Machine-learning estimates, not calculations

* hexagonal Hf₅Ge₃(101̄0) grown on cubic TiIr₃(100): ML-r2SCAN+rVV10 work of separation 5.73 J/m²
* Cmcm YSi(010) on Immm RbO(011): ML-r2SCAN+rVV10 (remark: this method failed a lab check: work of separation) work of separation 0.68 J/m²
* cubic germanium(100) grown on tetragonal copper zinc germanium selenide (001): ML-r2SCAN+rVV10 work of separation 0.82 J/m²
* cubic potassium magnesium fluoride (110) grown on tetragonal silver tetrafluoroaurate (101): ML-r2SCAN+rVV10 work of separation 0.61 J/m²
* hexagonal beryllium(0001) grown on hexagonal yttrium diboride (112̄0): ML-r2SCAN+rVV10 work of separation 2.25 J/m²
* cubic NiMnSb(111) grown on orthorhombic cesium sulfide (101): ML-r2SCAN+rVV10 (remark: this method failed a lab check: work of separation) work of separation 0.69 J/m²
* F-43m GaP(111)B on F-43m ZnSe(111)A: ML-r2SCAN+rVV10 work of separation 1.91 J/m²
* P63/mmc AuSn(0001) on Cmcm TlI(001): ML-r2SCAN+rVV10 (remark: this method failed a lab check: work of separation) work of separation 0.71 J/m²
* P2/c GdTaO4(010) on P4/mmm K2PdCl4(100): ML-r2SCAN+rVV10 work of separation 0.25 J/m²
* P63/mmc Hf(0001) on Pm-3m Sc3InN(100): ML-r2SCAN+rVV10 work of separation 2.88 J/m²
* P4/mbm Hf3Si2(100) on I4/mmm ZrH2(101): ML-r2SCAN+rVV10 work of separation 2.5 J/m²
* rhenium(0001)/zinc blende-structured silicon carbide (110): ML-r2SCAN+rVV10 (remark: this method failed its lab check) work of separation 4 J/m²